RhNi$_7$Si$_8$ (#2) by ML-r²SCAN => elastic constant (C44) 123.3 GPa
Ru$_2$CaGeSi (#107) by ML-r²SCAN => elastic constant (C44) 59.8 GPa